Surrogate-model predictions

- hexagonal PtSn (10-11)/fcc Au (100) stack: ML-predicted r²SCAN+rVV10 W_sep 2.33 J/m^2
- cubic RuAl (100)/tetragonal SrS2 (100) stack: ML-predicted r²SCAN+rVV10 (remark: this method failed a lab check: work of separation) W_sep 2.83 J/m^2
- Fm-3m DyH2(110) on P-3m1 MgI2(0001): ML-predicted r²SCAN+rVV10 (remark: this method failed a lab check: work of separation) W_sep 0.24 J/m^2
- cubic CoAl (110)/cubic ZrRu (111) stack: ML-predicted r²SCAN+rVV10 W_sep 4.11 J/m^2
- orthorhombic ScGe (001)/cubic Co2MnGa (100) stack: ML-predicted r²SCAN+rVV10 W_sep 3.38 J/m^2
- P-6m2 WN(10-12) on Fm-3m AgBr(100): ML-predicted r²SCAN+rVV10 (remark: this method failed a lab check: work of separation) W_sep 1.82 J/m^2
- Cmce Ga(111) on Cmcm YSi(010): ML-predicted r²SCAN+rVV10 W_sep 2.08 J/m^2
- hexagonal BN (0001)/cubic Na2S (111) stack: ML-predicted r²SCAN+rVV10 W_sep 0.26 J/m^2